Within ML-r2SCAN, monoclinic RhSiAs (space group No. 14) is found to have a κL (avg., isotopically pure, 300 K, r2SCAN-BTE) of 22.4 W/(m·K).

Within ML-r2SCAN, hexagonal calcium titanate (space group No. 194) is found to have a κL (avg., isotopically pure, 300 K, r2SCAN-BTE) of 4.3 W/(m·K).

orthorhombic Zn2YPS2 (space group No. 44) (temperature: 300) was studied in ML-r²SCAN+rVV10, where its κL (avg., isotopically pure, 300 K, r2SCAN-BTE) equals 7.7 W/(m·K).

Within ML-r²SCAN+U, tetragonal Fr4KSc2TcF15 (space group No. 123) (at 300 K) is found to have an isotope-pure lattice thermal conductivity (LTC) of 0.92 W/(m·K).

Within ML-r²SCAN+U, CuCoBiO4 (space group C2221) (at 300 K) is found to have an isotope-pure lattice thermal conductivity (LTC) of 2.90 W/(m·K).

Within ML-r²SCAN+rVV10, monoclinic Ge3As2Te6 (space group No. 12) (at 300 K) is found to have an isotope-pure lattice thermal conductivity (LTC) of 1.11 W/(m·K).

rhombohedral Li3CaCrN3 (space group No. 148) (at 300 K) was studied in ML-r2SCAN, where its isotope-pure lattice thermal conductivity (LTC) equals 6.8 W/(m·K).

monoclinic CsRbTe5 (space group No. 8) was studied in ML-r²SCAN+rVV10, where its κL (avg., isotopically pure, 300 K, r2SCAN-BTE) equals 0.43 W/(m·K).